Estimates for ideal, clean interfaces

We ran surrogate r²SCAN+rVV10 on a calcium hydride bromide (001)/sodium lutetium sulfide (0001) junction and found that its interfacial work of separation is 0.2 J m-2.